Estimates for ideal, clean interfaces

MgSe$_{2}$(110)/MgH$_{2}$(110) | ML-predicted r2SCAN+rVV10 | work of separation: 1 J/m²
CoSn(0001)/Hf$_{3}$Al$_{3}$C$_{5}$(0001) | ML-predicted r2SCAN+rVV10 | work of separation: 3.3 J/m²
CoSi(111)/6H SiC(0001)A | ML-predicted r2SCAN+rVV10 (remark: this method failed a lab check: work of separation) | work of separation: 5.1 J/m²
Fm-3m Al(111) on Pmn21 Cu2MgSiS4(010) | ML-predicted r2SCAN+rVV10 (remark: this method failed a lab check: work of separation) | work of separation: 0.7 J/m²
Na(110)/SrGa$_{4}$(112) | ML-predicted r2SCAN+rVV10 | work of separation: 0.9 J/m²
R-3m Bi(0001) on F-43m ZnS(111)B | ML-predicted r2SCAN+rVV10 (remark: this method failed a lab check: work of separation) | work of separation: 0.5 J/m²
I41/amd Sn(100) on R-3m SrCN2(01-12) | ML-predicted r2SCAN+rVV10 (remark: this method failed a lab check: work of separation) | work of separation: 0.4 J/m²
Cmcm ZrGe2(001) on P63/mmc Zn(0001) | ML-predicted r2SCAN+rVV10 | work of separation: 1.5 J/m²
Zn(0001) on AlN(11−20) (wurtzite structure) | ML-predicted r2SCAN+rVV10 (remark: this method failed its lab check) | work of separation: 1.3 J/m²
NiSi$_{2}$(111)/NbRh$_{3}$(100) | ML-predicted r2SCAN+rVV10 | work of separation: 4.3 J/m²
Ca(001)/B-ended W$_{2}$B(001) | ML-predicted r2SCAN+rVV10 (remark: this method has passed no lab check, and failed one on pairs that react) | work of separation: 2.4 J/m²
LaRh(010)/SnSe$_{2}$(0001) | ML-predicted r2SCAN+rVV10 (remark: this method failed a lab check: work of separation) | work of separation: 2.3 J/m²
CoSn(10-10)/SnO$_{2}$(110) | ML-predicted r2SCAN+rVV10 (remark: this method failed a lab check: work of separation) | work of separation: 1.5 J/m²
Cr(110) on CoSi2(110) (fluorite structure) | ML-predicted r2SCAN+rVV10 (remark: this method has passed no lab check, and failed one on pairs that react) | work of separation: 4.1 J/m²
Fm-3m LaH2(111) on Pm-3m KZnF3(100) | ML-predicted r2SCAN+rVV10 (remark: this method failed a lab check: work of separation) | work of separation: 1 J/m²
TiAl$_{3}$(001)/PtCoO$_{2}$(01-12) | ML-predicted r2SCAN+rVV10 | work of separation: 3.7 J/m²
MgB$_{2}$(10-10)/CsCl(110) | ML-predicted r2SCAN+rVV10 (remark: this method failed a lab check: work of separation) | work of separation: 0.6 J/m²
P4/mmm FeNi(100) on P-6m2 LiPd(10-11) | ML-predicted r2SCAN+rVV10 | work of separation: 2.9 J/m²
LaMg(110)/Ba$_{2}$MgWO$_{6}$(111) | ML-predicted r2SCAN+rVV10 (remark: this method failed a lab check: work of separation) | work of separation: 1.7 J/m²
PdGa(100)/Rh(100) | ML-predicted r2SCAN+rVV10 | work of separation: 3.7 J/m²
Sr$_{2}$Si(100)/TiS$_{3}$(001) | ML-predicted r2SCAN+rVV10 | work of separation: 1.1 J/m²
MgPd(111)/Mo$_{2}$N(100) | ML-predicted r2SCAN+rVV10 | work of separation: 3.1 J/m²
Pt(100)/Ge$_{2}$Sb$_{2}$Te$_{5}$(0001) | ML-predicted r2SCAN+rVV10 (remark: this method failed a lab check: work of separation) | work of separation: 1.9 J/m²
NiAl(110)/HfSi(210) | ML-predicted r2SCAN+rVV10 (remark: this method has passed no lab check, and failed one on pairs that react) | work of separation: 2.9 J/m²